Surrogate-model predictions for real and hypothetical materials (not calculations)

tetragonal Ca7 Ge3 N2 (I4/mmm)
functional: ML-r2SCAN
total DOS at the Fermi energy: 0.330 per eV per atom

orthorhombic Mo2 Si1 V5 (Immm)
functional: ML-r2SCAN
total DOS at the Fermi energy: 0.73 per eV per atom